Task: estimate the ML-r²SCAN+rVV10 with HSE06 band edges result for Cr(110) bonded to CaO(110) (rock salt type).
Answer: n-type Schottky barrier height 1.5 eV

Task: estimate the ML-DFT-r2SCAN result for Hf in dilute solid solution in fcc copper.
Answer: enthalpy of solution from the pure element 0.6 eV

Q: What does ML-r²SCAN+rVV10 give for amorphous Y57Si20Ba16P7 oxide (remark: a learned potential made the glass)?
A: The energy of formation is -3.5 eV per atom.

Q: What does ML-r²SCAN+rVV10 give for rhombohedral LiNiAs6 (R-3, no. 148)?
A: The estimated electronic band gap is 0.0 eV.

Task: estimate the ML-DFT-r2SCAN result for monoclinic Zn4Be9K12As14 (P2_1, no. 4) (temperature: 300).
Answer: isotropic average of the lattice thermal conductivity tensor at 300 K without isotopic disorder (phonon Boltzmann equation, r2SCAN meta-GGA) 1.3 W/m-K

Task: estimate the ML-r²SCAN, from the Fermi surface result for tetragonal Ni6PuSr3Sb7 (I4/mmm, no. 139).
Answer: mean plasma frequency 2.9 eV

Task: estimate the ML-DFT-r2SCAN result for a-W20.2La9.9O58.7N11.2 (remark: a learned potential made the glass).
Answer: static dielectric constant ε0 15

Task: estimate the ML-DFT-r2SCAN result for the a-SiO2/a-HfO2 heterostructure with a ternary oxide interlayer of 75 cation% Ra and 25 cation% Zr (remark: a learned potential made the glass; this method failed a lab check; the HfO2 is largely crystalline).
Answer: ΔVT -0.92 V

Task: estimate the ML model of a dielectric-dependent hybrid+SOC result for the β-Al1.25Ga0.75O3/β-In0.25Ga1.75O3 interface on a (−201) β-In0.25Ga1.75O3 substrate (remark: this method failed a lab check).
Answer: valence band step from the second layer to the first layer -0.3 eV

Task: estimate the ML-DFT-r2SCAN result for Ba2CaLa (P4mm).
Answer: bulk elastic modulus 12 GPa

Task: estimate the ML-DFT-PBEsol result for the (11-20) face of hexagonal Hf3SiB4 (P-6m2, no. 187).
Answer: surface energy σ 2.9 J m-2

Q: What does ML-DFT-r2SCAN give for the (001) face of tetragonal Ni12Mn3V (P4/mmm, no. 123)?
A: The WF is 4.5 eV.